Formula	Space group	Theory	ΔHf [eV per atom]
Hf₂Ir₂Au	#127	ML-DFT (r2SCAN)	-0.82